crystal  symmetry  functional  effective hole mass [m_0]
Cs2LiVCl6  Fm-3m  ML-r2SCAN+U+rVV10  6.6